Formula  Symmetry  Functional  Remark  Result
indium fluoride  Cmcm  ML-DFT-r2SCAN  -  r2SCAN electronic dielectric constant 2.12
Ag2Ga8Al  C2/m  ML-DFT-r2SCAN  -  shear modulus G 15.1 GPa
MoVCoO₇(010)  P1̄  ML-r²SCAN+U  -  ionization potential (IP) 7.92 eV
ReTaTe  F4̄3m  ML-DFT-r2SCAN  -  shear modulus G 72 GPa
amorphous S₈₈Ga₁₂  -  ML-r²SCAN+rVV10  a learned potential made the glass  E-modulus 13.9 GPa
HfPrSr₂HO₅  P4/mmm  ML-HSEsol  4f levels left out  predicted electronic band gap 4.26 eV
SrAl2Ge2O8  P-3  ML-DFT-r2SCAN  -  hole mass 10.1 m_e
P63/mmc Ru(10-10) on Fm-3m ThO2(111)  -  ML-r²SCAN+rVV10 with HSE06 band edges  this method failed a lab check  n-type barrier height 2.61 eV
Ga2MnSn  Fm-3m  ML-DFT-r2SCAN  without LO-TO splitting  highest-frequency Γ mode without LO–TO splitting 203 cm-1
Cr₃RbSe₃  P6₃/m  ML-DFT-r2SCAN  -  E_f -0.86 eV/atom
Sr2Ca5ZnAs6P4  P1  ML-r²SCAN+rVV10  -  compression modulus 52 GPa
LaGa₀.₇₅In₀.₂₅O₃/SrZrO₃ heterojunction, (001) orientation, at the in-plane lattice constant of K₀.₅Ag₀.₅NbO₃  -  an ML model of a dielectric-dependent hybrid + spin-orbit coupling  this method failed a lab check  hole barrier from LaGa₀.₇₅In₀.₂₅O₃ into SrZrO₃ 0.48 eV